Estimated by a model fitted to DFT

Crystal  Space group  System  Method  Result
ZnO  -  (Si_O + F_O) complex  ML-HSE06 hybrid DFT  binding energy of the complex for F_O⁺¹ + Si_O⁰ → (F_O–Si_O)⁺¹ (> 0 is attractive) 0.24 eV
m-HfO₂  -  (Cuᵢ + Al_Hf) complex  surrogate HSE06 hybrid DFT  binding energy of the complex for neutral defects (> 0 is attractive) 5.22 eV
4H-SiC  P63mc  Bi on Si's site next to interstitial O  surrogate HSE06 hybrid DFT  binding energy of the complex for neutral defects (> 0 is attractive) 0.18 eV
β-Ga2O3  C2/m  Be on Ga's site next to Cd on Ga's site  ML-HSE06 hybrid DFT  binding energy of the complex for Be_Ga⁻¹ + Cd_Ga⁻¹ → (Be_Ga–Cd_Ga)⁻² (> 0 is attractive) -0.27 eV